At the ML-r²SCAN level, hexagonal AlBe2PS2 (10-10) in P63mc shows an ionization energy of 6.03 eV.